Estimates, from a fitted model

# ML-estimated electron work function [electronvolts]; ML-estimated formation enthalpy [eV/atom]
Ga6HfO11 | 4.91 -2.5
Ga6Nd (Pm-3m) | 4.00 -0.37
TbSBr | 4.67 -2.3
LuTe2 | 4.79 -1.2
Rh0.9Fe0.1 | 4.98 -0.03
Cd2Al5 (I4/mmm) | 4.10 0.05
FeLiN | 3.19 -0.48
NbSi (Fm-3m) | 4.37 -0.63
Dy3Ga10Ir6 | 4.03 -0.69
Mn3Ti | 4.10 -0.23
Ni2CsAs2 | 1.29 -0.46
YLiS2 | 4.58 -2.1
Rh3Cu | 5.07 0.01
PrSr5 | 2.62 0.01
LuB6 | 4.87 -0.41
Rh3Zr5 | 3.82 -0.67